Estimates for ideal, clean interfaces

Compound; Method; Remark; Work of interfacial separation [J/m^2]
P-3m1 Sc2C(0001) on Pnna SnWO4(010); estimated r²SCAN+rVV10; this method failed a lab check: work of separation; 2.39
I4/mmm TiAl3(112) on P63mc ZnO(11-20); estimated r²SCAN+rVV10; this method failed a lab check: work of separation; 2.42